# Neural-network predictions for known or invented materials (not simulated directly)

When Ti3Pt5 on F-terminated diamond(001) is calculated with ML-r2SCAN with HSE06 band edges (remark: this method failed a lab check), the electron barrier is 0.8 eV. We ran ML-r2SCAN with HSE06 band edges on ZrB12 on AlGaN2(000-1) (remark: this method failed a lab check) and found that its electron barrier is 0.8 eV. When AlSb (001) with an YRh₅ overlayer is calculated with ML-r2SCAN with HSE06 band edges (remark: this method failed a lab check), the electron barrier is 0.9 eV. When Mg2Cu on 6H-SiC(000-1) is calculated with ML-r2SCAN with HSE06 band edges (remark: this method failed a lab check), the electron barrier is 1.5 eV. We ran ML-r2SCAN with HSE06 band edges on TiP on InAs(110) (remark: this method failed a lab check) and found that its electron barrier is -0.4 eV. When β-Ga₂O₃ (001) with a ZrIr₃ overlayer is calculated with ML-r2SCAN with HSE06 band edges (remark: this method failed a lab check), the electron barrier is 0.3 eV. We ran ML-r2SCAN with HSE06 band edges on BAs (110) with a VPd₃ overlayer (remark: this method failed a lab check) and found that its electron barrier is 1.5 eV. We ran ML-r2SCAN with HSE06 band edges on Pt3Si on 3C-SiC(001) (remark: this method failed a lab check) and found that its electron barrier is 0.6 eV. We ran ML-r2SCAN with HSE06 band edges on α-Ga₂O₃ (112̄0) with a LaRu₂ overlayer (remark: this method failed a lab check) and found that its electron barrier is 0.5 eV. When GaN (0001) with a PtGe overlayer is calculated with ML-r2SCAN with HSE06 band edges (remark: this method failed a lab check), the electron barrier is 1.4 eV. We ran ML-r2SCAN with HSE06 band edges on Si (110) with a LaPd₃ overlayer (remark: this method failed a lab check) and found that its electron barrier is 0.6 eV. We ran ML-r2SCAN with HSE06 band edges on Si (111) with a TiS overlayer, with segregated Ba (remark: this method failed a lab check) and found that its electron barrier is 0.3 eV. When ZrRu2 on AlGaAs2(110) is calculated with ML-r2SCAN with HSE06 band edges (remark: this method failed a lab check), the electron barrier is 0.7 eV. When OsO2 on Ge(001) is calculated with ML-r2SCAN with HSE06 band edges (remark: this method failed a lab check), the electron barrier is 0.5 eV. When AlGaN₂ (0001̄) with a Sr overlayer is calculated with ML-r2SCAN with HSE06 band edges (remark: this method failed a lab check), the electron barrier is 2.7 eV. We ran ML-r2SCAN with HSE06 band edges on O-terminated diamond (111) with a CrB overlayer (remark: this method failed a lab check) and found that its electron barrier is 3.0 eV.